- La2O2Se(01-11) with a Ga2Te5(121) overlayer: ML-r²SCAN+rVV10 with HSE06 band edges valence offset (film less substrate) 0.44 eV
- Ca2ZnN2(001) with a KI(100) overlayer: ML-r²SCAN+rVV10 with HSE06 band edges valence offset (film less substrate) -3.07 eV
- NdBO3(101) with a trigonal La2O3(0001) overlayer: ML-r²SCAN+rVV10 with HSE06 band edges (remark: 4f levels left out) valence offset (film less substrate) 0.67 eV
- Pm-3m RbHgF3(100) on P42/m La2Pd2O5(111): ML-r²SCAN+rVV10 with HSE06 band edges valence offset (film less substrate) -1.20 eV
- KZnF3(110) with a NaYS2(10-14) overlayer, lattice match 2: ML-r²SCAN+rVV10 with HSE06 band edges valence offset (film less substrate) 3.44 eV
- Li2CeP2(0001) with a MoO3(100) overlayer: ML-r²SCAN+rVV10 with HSE06 band edges valence offset (film less substrate) -2.45 eV
- LaYO3(001) with an AgScO2(01-12) overlayer: ML-r²SCAN+rVV10 with HSE06 band edges valence offset (film less substrate) 0.33 eV
- Pn-3m SiC2N4(100) on P63/m Si3N4(10-10): ML-r²SCAN+rVV10 with HSE06 band edges valence offset (film less substrate) -0.14 eV
- R-3c LaAlO3(11-20) on R-3m Bi2Te3(0001): ML-r²SCAN+rVV10 with HSE06 band edges valence offset (film less substrate) -2.15 eV
- LaGaO3(110) with a Sr2B2O5(001) overlayer: ML-r²SCAN+rVV10 with HSE06 band edges valence offset (film less substrate) -0.12 eV
- Pnnm RuAs2(010) on P63mc CdSe(10-10): ML-r²SCAN+rVV10 with HSE06 band edges valence offset (film less substrate) 0.42 eV
- P21/c NdSe2(100) on P-4m2 Ga2AsP(100) [zincblende (110)]: ML-r²SCAN+rVV10 with HSE06 band edges (remark: 4f levels left out) valence offset (film less substrate) -0.16 eV
- PbSe(110) with a FeP2(010) overlayer, lattice match 2: ML-r²SCAN+rVV10 with HSE06 band edges valence offset (film less substrate) -0.74 eV
- P21/m ZrS3(001) on Fd-3m Si(110): ML-r²SCAN+rVV10 with HSE06 band edges valence offset (film less substrate) -0.77 eV
- SrMg2As2(10-11) with an AgAuF4(100) overlayer: ML-r²SCAN+rVV10 with HSE06 band edges valence offset (film less substrate) -1.52 eV
- Cu2ZnSnS4(100) with a Li3NbO4(100) overlayer: ML-r²SCAN+rVV10 with HSE06 band edges valence offset (film less substrate) -1.26 eV
- monoclinic HfO2(10-1) with a Cs3Sb(10-10) [P6_3/mmc] overlayer: ML-r²SCAN+rVV10 with HSE06 band edges valence offset (film less substrate) 3.99 eV
- TiS3(001) with a KNO3(11-20) overlayer: ML-r²SCAN+rVV10 with HSE06 band edges valence offset (film less substrate) -1.79 eV
- ZnSiO3(110) with an InTaO4(010) overlayer: ML-r²SCAN+rVV10 with HSE06 band edges valence offset (film less substrate) 0.24 eV
- SrSb2O6(10-12) with a La2Si2O7(011) overlayer: ML-r²SCAN+rVV10 with HSE06 band edges valence offset (film less substrate) 0.85 eV
- I4/mmm Ba2ZnN2(001) on Fd-3m Ge(110): ML-r²SCAN+rVV10 with HSE06 band edges valence offset (film less substrate) -0.36 eV
- cubic CuI(110) with a Nb2O5(100) overlayer: ML-r²SCAN+rVV10 with HSE06 band edges valence offset (film less substrate) -3.32 eV
- R-3m KNdS2(10-14) on P-6m2 InSe(0001): ML-r²SCAN+rVV10 with HSE06 band edges (remark: 4f levels left out) valence offset (film less substrate) 0.20 eV
- MgGeAs2(110) with a BaF2(110) overlayer: ML-r²SCAN+rVV10 with HSE06 band edges valence offset (film less substrate) -5.31 eV
- Fm-3m CdF2(111) on F-43m NbRuSb(100): ML-r²SCAN+rVV10 with HSE06 band edges valence offset (film less substrate) -4.51 eV
- Fm-3m LiI(100) on P21/m TiS3(001): ML-r²SCAN+rVV10 with HSE06 band edges valence offset (film less substrate) -0.27 eV
- CuGaSe2(110) with a WSe2(0001) overlayer: ML-r²SCAN+rVV10 with HSE06 band edges valence offset (film less substrate) 0.46 eV
- SrZrN2(10-14) with a PbS(100) overlayer: ML-r²SCAN+rVV10 with HSE06 band edges valence offset (film less substrate) 0.21 eV
- PbTe(110) with a PtS(110) overlayer: ML-r²SCAN+rVV10 with HSE06 band edges valence offset (film less substrate) -0.34 eV
- Ge(111) with a Cu2ZnGeSe4(001) overlayer, lattice match 3: ML-r²SCAN+rVV10 with HSE06 band edges valence offset (film less substrate) -0.47 eV
- CuInS2(110) with a MgSe2(110) overlayer: ML-r²SCAN+rVV10 with HSE06 band edges valence offset (film less substrate) -0.39 eV
- InGa3N4(010) [wurtzite (11-20)] with an IrAs3(100) overlayer: ML-r²SCAN+rVV10 with HSE06 band edges valence offset (film less substrate) 2.09 eV